Surrogate-model predictions

Formula & Space group & System & Theory & Result \\
\hline
SiC & - & Nb_C-V_C pair with charge 0, 4H & ML-estimated r2SCAN & migration barrier 4.42 eV \\
Sc2O3 & Ia-3 & As_Sc–V_Sc pair with charge -1, bixbyite & ML-predicted HSE06 & diffusion barrier 2.56 eV \\
CdTe & F-43m & Sn atom at an interstitial site, q = +4, zinc-blende & ML-predicted HSE06 & rate-limiting migration barrier 1.29 eV \\
HfO2 & Pca21 & Fe(i) in charge state +1, polar orthorhombic & ML-HSE06 & migration barrier 2.21 eV \\
YF3 & Pnma & Au(i) with charge +1, orthorhombic & ML-estimated r2SCAN & hopping barrier for long-range diffusion 1.18 eV \\
SiGe, ordered as zinc blende (the real alloy is random) & - & Cr interstitial with charge +2 & ML-estimated r2SCAN & long-range migration barrier 0.75 eV \\
Si & - & Na_Si–V_Si pair [+1], diamond-cubic & ML-predicted r2SCAN & kinetic barrier to long-range diffusion 1.97 eV \\
BeO & P63mc & S migration by the interstitial mechanism, wurtzite, charge -2 & estimated r2SCAN & migration enthalpy 1.27 eV \\
GeO2 & P42/mnm & interstitial Fe, q = +3, rutile & surrogate HSE06 & migration barrier 0.76 eV \\
GaAs & F-43m & mobile interstitial Hf in the 0 charge state, zinc-blende & surrogate r2SCAN & migration barrier 1.71 eV \\
SnO & - & interstitial S in charge state +2, tetragonal & estimated r2SCAN & long-range migration barrier 1.06 eV \\
BN & - & Au interstitial, q = -1, zinc-blende & estimated r2SCAN & hopping barrier for long-range diffusion 1.43 eV \\
zinc-blende ZnSe & - & As_i carrying total charge +3 & ML-estimated HSE06 & migration enthalpy 1.05 eV \\
MgO & Fm-3m & Fe on the Mg site paired with a Mg vacancy carrying total charge 0, rock-salt & surrogate HSE06 & migration energy 2.5 eV \\
NiSi2 & Fm-3m & Ga migration by the vacancy mechanism, fluorite-type, on Si's site, paired with a vacancy of Si & surrogate r2SCAN & migration enthalpy 1.7 eV \\
LiTaO3 & R3c & gallium migration by the interstitial mechanism, rhombohedral, charge +1 & estimated HSE06 & migration barrier 1.07 eV \\